Surrogate-model predictions

monoclinic Cu2SnS3 (010) covered by tetragonal IrO2 (100); ML-r²SCAN+rVV10 (remark: this method failed a lab check: work of separation); work of separation (WoS) 1.55 J/m^2
Sr-terminated SrZrO3 (101) (orthorhombic perovskite structure)/Zr (0001) interface; ML-r²SCAN+rVV10 (remark: this method failed a lab check: a work of adhesion's change between two substrates); interfacial cleavage energy 1.53 J/m^2
cubic Nb (100) covered by monoclinic TaAs2 (10-1); ML-r²SCAN+rVV10; work of separation (WoS) 3.41 J/m^2
rhombohedral Y6WO12 (10-11) covered by hexagonal YCu5 (0001); ML-r²SCAN+rVV10 (remark: this method failed a lab check: work of separation); work of separation (WoS) 2.13 J/m^2